Within an ML model of a dielectric-dependent hybrid + spin-orbit coupling, the interface of β-Al1.25Ga0.75O3 with β-Al0.5In0.25Ga1.25O3, coherently strained to (−201)-oriented β-Al1.5Ga0.5O3 (remark: this method failed a lab check) is found to have a valence band lineup (β-Al1.25Ga0.75O3 measured from β-Al0.5In0.25Ga1.25O3) of -0.53 eV.
Within ML-r2SCAN+rVV10 with HSE06 band edges, P-3m1 BaMg2Bi2(0001) with an I4/mmm Pt2Si(112) overlayer (remark: this method failed a lab check) is found to have an electron injection barrier of 0.47 eV.
Within ML-r2SCAN with HSE06 band edges, the PtIn2–c-BN(001) interface (remark: this method failed a lab check) is found to have an electron injection barrier of 3.27 eV.
Within ML-r²SCAN, CaZrMn4Al4 (#123) is found to have a plasma frequency of 2.49 eV.